Machine-learning estimates, not calculations

crystal & symmetry & case & theory & result \\
\hline
BN & F-43m & Ga on B's site next to S on N's site & ML-predicted HSE06 & binding energy (positive if they attract) (Ga_B(-1) + S_N(+1) + e⁻ → Ga_B–S_N(-1)) 1.3 eV \\
α-quartz germania & - & substitutional niobium impurity at the germanium site complexed with a substitutional silicon impurity at the germanium site (Nb_{Ge}–Si_{Ge}) & ML-estimated HSE06 & binding energy (positive if they attract) (between neutral defects) 0.1 eV \\
4H-silicon carbide & - & substitutional bismuth impurity at the carbon site complexed with a substitutional germanium impurity at the silicon site (Bi_{C}–Ge_{Si}) & ML-predicted HSE06 & binding energy (positive if they attract) (Bi_C(-1) + Ge_Si(0) → Bi_C–Ge_Si(-1)) -0.03 eV \\
alpha-aluminum oxide & - & sodium interstitial complexed with an oxygen self-interstitial (Naᵢ–Oᵢ) & surrogate HSE06 & binding energy (positive if they attract) (between neutral defects) 4.33 eV \\
monoclinic zirconium dioxide & - & substitutional aluminum impurity at the zirconium site complexed with a substitutional nickel impurity at the zirconium site (Al_{Zr}–Ni_{Zr}) & ML-predicted HSE06 & binding energy (positive if they attract) (Fermi level at the host's own trapped hole's level) 0.6 eV \\
β-gallium(III) oxide & - & substitutional silicon impurity at the gallium site complexed with a beryllium interstitial (Si_{Ga}–Beᵢ) & surrogate HSE06 & binding energy (positive if they attract) (Fermi level at mid-gap) -0.59 eV \\
monoclinic hafnia & P2₁/c, monoclinic & substitutional bromine impurity at the oxygen site complexed with an oxygen-site vacancy (Br_{O}–V_{O}) & estimated HSE06 & binding energy (positive if they attract) (Br_O(-1) + v_O(-2) → Br_O–v_O(-3)) 0.95 eV \\
diamond cubic Si & Fd-3m & S on Si's site next to interstitial Co & ML-HSE06 & binding energy (positive if they attract) (Fermi level at the valence band's top) -0.55 eV \\
α-quartz silicon dioxide & P3₂21, trigonal & substitutional carbon impurity at the oxygen site complexed with a substitutional zinc impurity at the silicon site (C_{O}–Zn_{Si}) & ML-predicted HSE06 & binding energy (positive if they attract) (C_O(-2) + Zn_Si(-2) → C_O–Zn_Si(-4)) -2.78 eV \\
w-aluminum nitride & - & nitrogen self-interstitial complexed with a sodium interstitial (Nᵢ–Naᵢ) & ML-estimated HSE06 & binding energy (positive if they attract) (N_i(+1) + Na_i(+1) → N_i–Na_i(+2)) -0.47 eV \\
β-Si3N4 & P63/m & Ge on Si's site next to Ta on Si's site & ML-HSE06 & binding energy (positive if they attract) (between neutral defects) 0.07 eV \\
IGZO & P2/m, monoclinic & substitutional strontium impurity at the indium site complexed with a hydrogen interstitial (Sr_{In}–Hᵢ), compositionally ordered alloy & ML-estimated HSE06 & binding energy (positive if they attract) (Sr_In(-1) + H_i(+1) → Sr_In–H_i(0)) 0.65 eV \\
HZO & Pc, monoclinic & substitutional lanthanum impurity at the hafnium site complexed with a substitutional sodium impurity at the zirconium site (La_{Hf}–Na_{Zr}), compositionally ordered alloy & ML-estimated HSE06 & binding energy (positive if they attract) (Fermi level at mid-gap) -0.26 eV \\
2H-WSe2 & P63/mmc & Ti on W's site next to interstitial H & estimated HSE06 & binding energy (positive if they attract) (Ti_W(-1) + H_i(+1) → Ti_W–H_i(0)) 0.65 eV \\
ceria (CeO2) & Fm-3m & interstitial Cr next to interstitial H & ML-predicted HSE06 & binding energy (positive if they attract) (Cr_i(-1) + H_i(0) → Cr_i–H_i(-1)) 0.44 eV \\
wurtzite gallium(III) nitride & - & substitutional arsenic impurity at the gallium site complexed with a substitutional carbon impurity at the nitrogen site (As_{Ga}–C_{N}) & surrogate HSE06 & binding energy (positive if they attract) (As_Ga(+2) + C_N(-1) → As_Ga–C_N(+1)) 1.86 eV \\